Machine-learning estimates, not calculations

When CaAg(001)/CsPbF₃(110) is calculated with estimated r2SCAN+rVV10 (remark: this method failed a lab check: work of separation), the work of separation is 1.1 J/m².